These calculated values have been blurred a little, so none is exact

approximate HSE06 gives the phosphorus-magnesium pair (P_In–Mg_In) in indium phosphide a transition level above valence band (+1/0) of 0.89 eV.
approximate HSE06 predicts that the arsenic-aluminum pair (As_Si–Al_Si) in silicon has a binding energy (positive if they attract) (Fermi level at mid-gap) of 0.83 eV.
approximate HSE06 gives As on Ge's site next to N on O's site in rutile GeO2 (space group P42/mnm) a transition level above valence band (+1/0) of 1.42 eV.
approximate HSE06 predicts that the carbon-germanium pair (C_i–Ge_Si) in 4H-silicon carbide has a binding energy (positive if they attract) (Ge_Si(0) + C_i(+2) → Ge_Si–C_i(+2)) of -0.06 eV.
approximate HSE06 gives the vacancy-calcium pair (V_Al–Ca_Al) in sapphire (alumina) (remark: Ca_Al–v_Al(+2) can rearrange into a lower defect; the host may rearrange around Ca_Al–v_Al(+2); Ca_Al–v_Al(+1) can rearrange into a lower defect; a lower state of Ca_Al–v_Al(+1) may be missing; Ca_Al–v_Al can rearrange into a lower defect) a transition level above valence band (+2/+1) of -0.09 eV.
approximate HSE06 gives Al on Ti's site next to Nb on Ti's site in tetragonal SrTiO3 (space group I4/mcm) (remark: sensitive to the host's soft mode; the perfect host can distort, which the reference lacks) a binding energy (positive if they attract) (Fermi level at the host's own trapped hole's level) of 0.19 eV.
approximate HSE06 gives P on Si's site next to P on Si's site in zinc-blende SiGe (space group F-43m) (an ordered alloy) (remark: P_Si–P_Si(+2) can rearrange into a lower defect; P_Si–P_Si can rearrange into a lower defect) a transition level above valence band (+2/+1) of 0.74 eV.
approximate HSE06 predicts that Sc on Ga's site next to a vacancy of Ga in wurtzite GaN (space group P63mc) (remark: Sc_Ga–v_Ga can rearrange into a lower defect) has a binding energy (positive if they attract) (Sc_Ga(0) + v_Ga(-2) → Sc_Ga–v_Ga(-2)) of 0.13 eV.
approximate HSE06 predicts that the vacancy-oxygen pair (V_F–O_F) in cubic calcium fluoride (remark: the host may rearrange around O_F–v_F(+2)) has a transition level below conduction band (+2/+1) of 8.45 eV.
approximate HSE06 predicts that the selenium-oxygen pair (Se_As–O_As) in gallium arsenide has a binding energy (positive if they attract) (O_As(+1) + Se_As(+1) → O_As–Se_As(+2)) of 0.26 eV.
approximate HSE06 predicts that the magnesium-gallium pair (Mg_Si–Ga_Si) in alpha-quartz silica (remark: the host may rearrange around Mg_Si(0)) has a binding energy (positive if they attract) (Ga_Si(-1) + Mg_Si(0) → Ga_Si–Mg_Si(-1)) of 0.81 eV.
approximate HSE06 gives C on O's site next to Zn on Ga's site in beta-Ga2O3 (space group C2/m) a transition level above valence band (+3/0) of 3.16 eV.
approximate HSE06 gives a vacancy of Hf next to interstitial H in HfSiO4 (space group I41/amd) (remark: v_Hf–H_i(-5) may not be converged) a transition level above valence band (-3/-5) of 7.17 eV.
approximate HSE06 predicts that the hydrogen-sulfur pair (H_i–S_O) in m-hafnium oxide (remark: S_O–H_i(+5) may not be converged; a level of S_O–H_i may be missing) has a transition level above valence band (+5/+3) of 1.21 eV.
approximate r2SCAN gives interstitial aluminum diffusion in hexagonal boron nitride (1+ charge state) a migration barrier (within the (0 0 1) plane) of 0.69 eV.
approximate HSE06 predicts that the vacancy-silicon pair (V_Zr–Si_Hf) in ordered Hf0.5Zr0.5O2 (space group Pc, monoclinic) (an ordered alloy) (remark: the host may rearrange around Si_Hf–v_Zr(-1); Si_Hf–v_Zr can rearrange into a lower defect; the host may rearrange around v_Zr(-1); v_Zr can rearrange into a lower defect) has a binding energy (positive if they attract) (Si_Hf(0) + v_Zr(-1) → Si_Hf–v_Zr(-1)) of 0.84 eV.